Machine-learning estimates, not calculations

formula; method; ideal work of separation (W_sep) [J/m^2]
Fm-3m Ir(111) on P6222 NbGe2(10-11); estimated r2SCAN+rVV10; 4.09